Estimates, from a fitted model

# ML-estimated bulk modulus B [GPa]
Nb0.87Mo0.13 (Im-3m, no. 229) | 178
Er2.55Ca2.45Ge4 | 67
Se0.72Si0.28O2 | 38.5
NbO6YbZn2 (P21/c, no. 14) | 160
Pd0.94Cu0.06 (Fm-3m, no. 225) | 189
KN2Zn | 41.3
ReS4Tl (I41/a, no. 88) | 23.4
CaF7KMg2 | 69
Al4Nd5Pt2 | 75
InS3Sn4 (P63/mmc, no. 194) | 41.9
Au2O12W3 | 60
Ce0.95Tm0.05 | 21.6
SrSn2 | 36.8
CaFNaS | 52
Eu4H6O | 47.0
Cl4InLi | 16.0
FeHfMo | 180
As2O7W | 42.3
CrPb0.4Sn0.6O4 | 47.4
CoF3Tl | 77
GeLi9Nb3O14 | 97
ErGdNi (P4/nmm, no. 129) | 58
CuBa2Te3 | 34.5
ZrNi0.048N1.152 | 232
O0.92Br0.08 | 10.3
B2BaGe2O8 | 78
V0.75Cr0.25 | 177
P42/mnm Ir0.88Zn0.12O2 | 284
Ni0.5Se0.5As | 83
K0.2Na0.8F | 43.4
BaCuO5Pr2 (Immm, no. 71) | 120
CHfInNi | 154